| Formula | Space group | Method | Result |
|---|---|---|---|
| RuMg6As2 | #189 | ML-r²SCAN | resistivity × MFP, worst axis 32.8 ×10⁻¹⁶ Ω m² |
| Cr2NiSe4(100) slab | #12 | ML-r²SCAN | direction-averaged surface stress (tensile positive) 0.41 N/m |
| ZnCu5La6 | #71 | ML-r²SCAN | imaginary part of the dielectric function at 633 nm 16.7 |
| PdCu3Fe5Al2Ca | #2 | ML-r²SCAN | plasmonic FOM (−Re ε/Im ε) at 633 nm 0.31 |